Estimates for ideal, clean interfaces

## P42/mnm ZnF2(100) on C2/c YNbO4(22-1)
ML-r2SCAN+rVV10 results
work of separation: 1.26 J/m²

## CaF2-type NiSi$_{2}$ (111)/anosovite-type Ta$_{3}$N$_{5}$ (110) interface
ML-r2SCAN+rVV10 results
remark: this method failed a lab check: work of separation
work of separation: 1.63 J/m²

## Pm-3m K3OI(110) on F-43m YNiBi(110)
ML-r2SCAN+rVV10 results
work of separation: 0.27 J/m²

## Pm-3m Pd3Sn(100) on P4/mmm SrNb4O6(001)
ML-r2SCAN+rVV10 results
work of separation: 1.72 J/m²

## tetragonal TiH$_{2}$ (101)/4H SiC (0001)B interface
ML-r2SCAN+rVV10 results
remark: this method failed a lab check: work of separation
work of separation: 3.24 J/m²

## P63mc AlN(10-10) on R-3m Bi4Te3(10-14)
ML-r2SCAN+rVV10 results
work of separation: 1.18 J/m²

## tetragonal Ba$_{2}$Nb$_{5}$O$_{9}$ (001)/hexagonal Sr (10-11) interface
ML-r2SCAN+rVV10 results
work of separation: 2.1 J/m²

## Mn5Si3-type Ti$_{5}$Si$_{3}$ (10-10)/orthorhombic RbO (001) interface
ML-r2SCAN+rVV10 results
remark: this method failed a lab check: work of separation
work of separation: 0.46 J/m²

## orthorhombic CsS (011)/orthorhombic CaNb$_{2}$O$_{4}$ (010) interface
ML-r2SCAN+rVV10 results
work of separation: 1.09 J/m²

## cubic GaP (111)A/cubic Li$_{2}$S (111) interface
ML-r2SCAN+rVV10 results
work of separation: 0.89 J/m²

## β-DyH$_{2}$ (111)/L12-ordered CuAu$_{3}$ (111) interface
ML-r2SCAN+rVV10 results
work of separation: 2.34 J/m²

## orthorhombic YGe$_{3}$ (010)/L12-ordered CuAu$_{3}$ (110) interface
ML-r2SCAN+rVV10 results
work of separation: 3.05 J/m²

## rhombohedral YI$_{3}$ (0001)/cubic PbF$_{2}$ (111) interface
ML-r2SCAN+rVV10 results
work of separation: 0.28 J/m²

## Mn5Si3-type Y$_{5}$Si$_{3}$ (0001)/rhombohedral Sb$_{2}$Te$_{3}$ (0001) interface
ML-r2SCAN+rVV10 results
remark: this method failed a lab check: work of separation
work of separation: 2.18 J/m²

## rhombohedral RbLaS2 (10-11) on rhombohedral RbHoSe2 (10-11)
ML-r2SCAN+rVV10 results
work of separation: 1 J/m²

## hexagonal HfB$_{2}$ (10-11)/α-Tl (0001) interface
ML-r2SCAN+rVV10 results
work of separation: 1.56 J/m²